Machine-learning estimates, not calculations

Task: estimate the estimated r2SCAN+rVV10 result for ZnS(10-10) [P63mc] [4H polytype] grown on MgH2(110) [P42/mnm].
Answer: work of separation per unit area 0.59 J/m2

Task: estimate the estimated r2SCAN+rVV10 result for Zr(0001) [P63/mmc] grown on Fe2O3(0001) [R-3c] (remark: this method failed a lab check: work of separation).
Answer: work of separation per unit area 3.57 J/m2

Q: What does estimated r2SCAN+rVV10 give for PtSi(011) [Pnma] grown on MgAl2Se4(0001) [R-3m] (remark: this method failed a lab check: work of separation)?
A: The work of separation per unit area is 0.33 J/m2.

Task: estimate the estimated r2SCAN+rVV10 result for Ta5N6(0001) [P63/mcm] grown on Sb(0001) [R-3m].
Answer: work of separation per unit area 1.71 J/m2

Q: What does estimated r2SCAN+rVV10 give for PbTe(100) [Fm-3m] grown on AlTaO4(010) [Pbcn]?
A: The work of separation per unit area is 0.79 J/m2.

Q: What does estimated r2SCAN+rVV10 give for Fm-3m PrH2(111) on Cmcm ZrTe5(010)?
A: The work of separation per unit area is 1.04 J/m2.

Q: What does estimated r2SCAN+rVV10 give for a TiAl(101)/LaPO4(001) stack (remark: this method failed a lab check: a work of adhesion's change between two substrates)?
A: The interface separation energy is 1.15 J/m2.

Task: estimate the estimated r2SCAN+rVV10 result for Pbam Ru5Si3(100) on I4/mmm ZrAl3(001).
Answer: work of separation per unit area 4.31 J/m2

Task: estimate the estimated r2SCAN+rVV10 result for an Al3Sc(111)/SrO(001) stack (remark: this method failed a lab check: a work of adhesion's change between two substrates).
Answer: interface separation energy 0.79 J/m2

Task: estimate the estimated r2SCAN+rVV10 result for a Cu(001)/LaInO3(100) stack (remark: this method failed a lab check: a work of adhesion's change between two substrates).
Answer: interface separation energy 1.44 J/m2

Q: What does estimated r2SCAN+rVV10 give for DyH2(111) [Fm-3m] grown on LaP(100) [Fm-3m] (remark: this method failed a lab check: work of separation)?
A: The work of separation per unit area is 1.15 J/m2.

Q: What does estimated r2SCAN+rVV10 give for Fd-3m YRh2(111) on Pm-3m ThTe(100)?
A: The work of separation per unit area is 3.69 J/m2.